compound  symmetry  system  theory  remark  result
amorphous (Al$_{2}$O$_{3}$)$_{0.769}$(P$_{2}$O$_{5}$)$_{0.083}$(HfO$_{2}$)$_{0.148}$  -  -  ML-r2SCAN  a learned potential made the glass  static dielectric constant 8.6
P63/mmc Zr3Al3C5(0001) on Fm-3m Mg2Si(111)  -  -  ML-r2SCAN+rVV10 with HSE06 band edges  this method failed a lab check  Schottky barrier to the conduction band -0.05 eV
amorphous Ge$_{43}$As$_{9}$Te$_{33}$S$_{15}$ (at.%)  -  -  ML-r2SCAN  a learned potential made the glass  static dielectric constant 23.7
hexagonal Be$_{5}$TiN$_{4}$ (10$\bar{1}$3)  P6$_{3}$/mmc  -  ML-r2SCAN+rVV10  -  ionization energy 3.43 eV
cubic Ca$_{3}$SnO(100)/C-type Lu$_{2}$Si$_{2}$O$_{7}$(110) heterostructure  -  -  ML-r2SCAN+rVV10 with HSE06 band edges  -  valence-band edge of Ca$_{3}$SnO above that of Lu$_{2}$Si$_{2}$O$_{7}$ 6.00 eV
hexagonal Zr$_{3}$Ta$_{9}$B$_{8}$P$_{4}$  P6$_{3}$/mmc  neutral Ta monovacancy (V$_{Ta}$), Ta-rich  ML-r2SCAN+rVV10  -  formation energy E$_{f}$ 3.45 eV
amorphous Si$_{58}$C$_{42}$ (mass density 2.308 g cm⁻³)  -  -  ML-r2SCAN+rVV10  a learned potential made the glass  energy of formation from the elements 0.34 eV atom⁻¹
tetragonal ordered La$_{3}$SbTe$_{2.25}$Se$_{0.75}$ (111)  P4$_{1}$2$_{1}$2  -  ML-r2SCAN+rVV10  -  γ$_{surf}$ 0.74 J/m²
monoclinic Ba$_{2}$PtGaN  P2$_{1}$/m  -  ML-PBEsol  -  room-temperature resistivity 72 μΩ cm
rhombohedral ordered MgTi$_{0.5}$Zr$_{0.5}$N$_{2}$  R$\bar{3}$m  -  ML-r2SCAN  -  ion-clamped dielectric constant (r²SCAN) 8.9
Na3Sr2La18U4S42  P-3m1  -  ML-r2SCAN+rVV10  without LO-TO splitting  top zone-centre optical mode 349 cm⁻¹
orthorhombic ordered Li$_{2}$CuAs$_{0.5}$P$_{0.5}$  Pmn2$_{1}$  Al incorporated on the Li sublattice (Al$_{Li}$)  ML-r2SCAN+rVV10 with HSE06 band edges  further charges may be stable  (+/0) charge transition level above the VBM 0.87 eV
NbMoS$_{4}$ in bilayer form  -  -  ML-r2SCAN+rVV10  this method failed a lab check  work of separation 0.379 J/m²
monoclinic Rb$_{2}$Sr$_{2}$O$_{3}$  C2/m  -  ML-r2SCAN+rVV10  -  m$_{e}$* 0.45 m0
calcium in aluminum at 400 K  -  -  ML-r2SCAN  -  ΔG$_{seg}$ at grain boundaries -1.14 eV
rhombohedral MgAl$_{2}$SnO$_{6}$  R3  -  an ML model of an optimally tuned hybrid with spin-orbit coupling  -  predicted VBM–CBM gap 6.69 eV
Re3Sr on amorphous HfO2  -  -  ML-r2SCAN  a learned potential made the glass  W$_{sep}$ (unrelaxed) 2.38 J/m²
orthorhombic BeAlON  Pmc2$_{1}$  -  ML-r2SCAN+rVV10  -  shear modulus μ 139 GPa
rhombohedral CuInS$_{2}$  R$\bar{3}$m  neutral S monovacancy (V$_{S}$), S-rich  ML-r2SCAN+rVV10  -  formation energy E$_{f}$ 2.46 eV
Sc$_{2}$O$_{3}$(110) (bixbyite structure)–TiAl(101) interface  -  -  ML-r2SCAN+rVV10 with HSE06 band edges  -  Schottky barrier to the conduction band 1.42 eV
Li3Ca2US6  C2/m  -  ML-r2SCAN+rVV10  -  predicted VBM–CBM gap 1.53 eV
HfSiO$_{4}$(101) (zircon structure)–Ta(110) interface  -  -  ML-r2SCAN+rVV10  this method failed a lab check  work of separation 1.91 J/m²
interface of GaAs with GaAs$_{0.5}$P$_{0.5}$ grown on GaAs(110)  -  -  ML-HSE06 with spin–orbit coupling  this method failed a lab check  conduction-band edge of GaAs$_{0.5}$P$_{0.5}$ above that of GaAs 0.18 eV
monoclinic Sn$_{2}$TaO$_{6}$ (100)  C2  from the bulk band edges  ML-r2SCAN+rVV10  -  ionization energy 5.66 eV
Cd0.625Mg0.375S0.8125Te0.1875/Zn0.0625Cd0.5Mg0.4375S on Ge0.9Sn0.1(001)  -  -  ML-HSE06 with spin–orbit coupling  this method failed a lab check  valence-band edge of Cd$_{0.625}$Mg$_{0.375}$S$_{0.8125}$Te$_{0.1875}$ above that of Zn$_{0.0625}$Cd$_{0.5}$Mg$_{0.4375}$S 0.82 eV
AgGaTeS  Cc  (110) surface  an ML model of the study of adsorption in HSE06 (starting from r2SCAN+rVV10's structures)  -  sulfur adsorption energy calculated with the HSE06 hybrid functional 0.53 eV
Ba7ErC7S7N7Cl9  R-3  -  ML-r2SCAN  4f levels left out  predicted VBM–CBM gap 2.41 eV
interface of In$_{0.375}$Al$_{0.4375}$Ga$_{0.1875}$P with Hg$_{0.3125}$Zn$_{0.6875}$S$_{0.0625}$Se$_{0.9375}$ grown on GaAs(001)  -  -  ML-HSE06 with spin–orbit coupling  this method failed a lab check  conduction-band edge of Hg$_{0.3125}$Zn$_{0.6875}$S$_{0.0625}$Se$_{0.9375}$ above that of In$_{0.375}$Al$_{0.4375}$Ga$_{0.1875}$P -0.73 eV
cubic Ag  Fm$\bar{3}$m  Zn at infinite dilution  ML-r2SCAN  -  solution energy relative to the elemental solute -0.06 eV
orthorhombic Ba$_{4}$Gd$_{2}$Y$_{2}$TiO$_{12}$ (120)  Pmc2$_{1}$  -  ML-RPBE  -  E$_{ad}$ of H using RPBE -0.02 eV
orthorhombic V$_{4}$PtC$_{2}$ (001)  Cmcm  -  ML-r2SCAN  -  γ$_{surf}$ 2.54 J/m²
RbSn2W2O8F5  P1  -  ML-HSE06  -  ε$_{∞}$ 2.97